Estimates, from a fitted model

compound | ML-estimated enthalpy of formation from the elements [eV/atom]
HoBrO: -3.3
CaInSiO4F: -3.0
GdCd0.02Co0.98O2.968: -2.6
FeSeO4: -1.2
TlSeBr: -0.50
NiBa2S3: -1.7
BiO0.5Se0.5I: -0.68
Sc2Cl3 (scandium sesquichloride): -2.1